Approximate values: calculated results with some random noise added.

The metastable E_CBM - E(-/2-) for a Hf(La)-Hf(La) pair in hexagonal La2O3 (P-3m1) (remark: a level of Hf_La–Hf_La(-1) may be missing), according to approximate HSE06, is 0.52 eV.
The approximate r2SCAN+rVV10 data give the W_sep for Ta2Te3 (20-1) [C2/m] grown on SrCO3 (101) [Pnma] (remark: this method failed a lab check: work of separation) as about 0.21 J/m².
Entry for an Y(Hf)-Zr(Hf) pair in monoclinic HfO2 (remark: the host may rearrange around Y_Hf(+1)): approximate PBE0 association energy for Y(Hf)• + Zr(Hf)× ⇌ (Y(Hf)-Zr(Hf))• (isolated defects minus complex) = about 0.44 eV.
Q: What is the approximate r2SCAN metastable E(-/2-) - E_VBM for Al on Zr's site next to Sc on Zr's site in monoclinic ZrO2 (P21/c)? A: 0.50 eV.
Density functional theory with approximate r2SCAN+rVV10 with HSE06 band edges puts the valence band offset ΔEv (positive if lower in In2O3) for a Bi4Si3O12 (110) [I-43d]/In2O3 (110) [Ia-3] stack at about 0.65 eV.
Approximate r2SCAN puts the solute–vacancy binding energy Eb (Eb > 0 for attraction) for diffusion of Al-site Pt via Al vacancies in fcc Al at 0.22 eV.
Approximate PBE0 puts the E(2+/0) - E_VBM for the point defect V(O) in zircon-type HfSiO4 at 3.5 eV.
In the case of a RbPrSe2 (10-14) [R-3m]/Ga2AsP (112) [P-4m2] [zincblende (110)] stack (remark: 4f levels left out), the conduction band offset ΔEc (positive if lower in Ga2AsP) from approximate r2SCAN+rVV10 with HSE06 band edges is about -0.10 eV.
Using approximate r2SCAN+rVV10 with HSE06 band edges, we find that the Schottky barrier Φn for a film of Al3Sc (111) on LiYF4 (112) is 2.86 eV.
Approximate r2SCAN+rVV10 with HSE06 band edges | a SrZn2P2 (10-11) [P-3m1]/Ba2SnO4 (001) [I4/mmm] stack | valence band offset ΔEv (positive if lower in Ba2SnO4) | about 3.40 eV
In the approximate HSE06 description of a N(O)-S(O) pair in α-quartz SiO2 (remark: the host may rearrange around N_O–S_O(+3); N_O–S_O(+3) may not be converged; the host may rearrange around N_O–S_O(+2)), the E(3+/2+) - E_VBM is about 0.3 eV.
Note on 1L-In2Se3-tet/1L-PtSSe (remark: this method failed a lab check: barrier for holes): valence band offset ΔEv (positive if lower in In2Se3-tet) with approximate r2SCAN+rVV10 with HSE06 band edges is -0.78 eV.
Approximate HSE06+SOC | sulfur replacing silicon at site 1 (surrounded by 1 Ge and 3 Si) in atomic layer 4 of sample 4 of an amorphous Ti0.33(Si,Ge)0.67 contact on Si0.5Ge0.5 | ΔE_seg (bulk reference) | -0.27 eV
Density functional theory with approximate HSE06 puts the association energy for neutral defects (isolated defects minus complex) for a N(O)-Li(i) pair in alpha-quartz SiO2 (P3221) at about 5.05 eV.
Property: valence band offset ΔEv (positive if lower in InGaSb2); system: P4mm BaTiO3(100) on P-4m2 InGaSb2(001) [zincblende (100)]; approximate r2SCAN+rVV10 with HSE06 band edges value: about -2.87 eV.
